Properties predicted by machine learning (not first-principles results):

At the ML-r²SCAN level, rhombohedral La1 P1 Te1 Y1 in R3m shows a K of 72 GPa.

According to ML-r²SCAN, tetragonal Ba1 La1 Si1 Sn1 in P4/mmm has a K of 43 GPa.

At the ML-r²SCAN level, AgCuCSe3 in Cc shows a K of 36 GPa.

According to ML-r²SCAN+rVV10, orthorhombic Ga1 Sb3 Sr3 in Cmce has a K of 38 GPa.

At the ML-r²SCAN+rVV10 level, TaPd2Se4 in Fd-3m shows a K of 65 GPa.

At the ML-r²SCAN level, DyCu4Ag in F-43m shows a K of 122 GPa.

At the ML-r²SCAN level, hexagonal Cu1 Ni1 P2 Sr2 in P-6m2 shows a K of 77 GPa.

According to ML-r²SCAN+rVV10, CuSb2Ge2 in C2/m has a K of 52 GPa.

According to ML-r²SCAN, tetragonal As1 Ca1 P1 Pt2 in I4/mcm has a K of 118 GPa.

At the ML-r²SCAN level, tetragonal Au1 Cu1 Ni2 Pt4 in P4mm shows a K of 214 GPa.

According to ML-r²SCAN, hexagonal As3 Pd6 Y2 in P-62m has a K of 127 GPa.

According to ML-r²SCAN, monoclinic O4 Pd1 Zr1 in C2/c has a K of 177 GPa.

At the ML-r²SCAN+U level, orthorhombic Cr1 Mn1 O12 Sb2 Te2 in Amm2 shows a K of 182 GPa.

According to ML-r²SCAN, tetragonal Hf2 Ni1 Sc3 in P4mm has a K of 83 GPa.

At the ML-r²SCAN level, Pt5PbAs in P4/mmm shows a K of 188 GPa.

According to ML-r²SCAN, ScAl3In2Ga2O12 in P-1 has a K of 187 GPa.

According to ML-r²SCAN, monoclinic In2 Y4 Zn3 in P2/m has a K of 63 GPa.

At the ML-r²SCAN level, BaLaPt8B2 in P6/mmm shows a K of 175 GPa.

According to ML-r²SCAN, SnPd2F8 in C2/m has a K of 35 GPa.

At the ML-r²SCAN level, tetragonal As6 Fe6 Sn1 Ta8 Y12 in P4/mmm shows a K of 98 GPa.

According to ML-r²SCAN, tetragonal Ir1 N2 Zr2 in I4/mmm has a K of 265 GPa.

At the ML-r²SCAN+rVV10 level, tetragonal Ba2 Bi2 Se1 Sr2 in I4/mmm shows a K of 32 GPa.

At the ML-r²SCAN level, tetragonal Al2 Rh1 Si9 in P4/mmm shows a K of 104 GPa.

At the ML-r²SCAN level, cubic In1 Ru4 Zn1 in F-43m shows a K of 214 GPa.

According to ML-r²SCAN, tetragonal Y1 Zr2 in I4/mmm has a K of 66 GPa.

According to ML-r²SCAN, monoclinic Cu1 In1 Zn1 in P2_1/c has a K of 77 GPa.

At the ML-r²SCAN level, orthorhombic Ca3 Rh1 in Pnma shows a K of 31 GPa.

At the ML-r²SCAN level, tetragonal Ca1 Ru1 Si3 in I4mm shows a K of 113 GPa.

According to ML-r²SCAN, tetragonal As2 Hf1 Si2 Ta1 in P4mm has a K of 148 GPa.

At the ML-r²SCAN level, Ba3CuGa3 in C2/m shows a K of 27 GPa.

According to ML-r²SCAN, orthorhombic C4 Co1 Ge4 Ru8 Y3 in Cmmm has a K of 202 GPa.

At the ML-r²SCAN level, BeNiRuIn in F-43m shows a K of 177 GPa.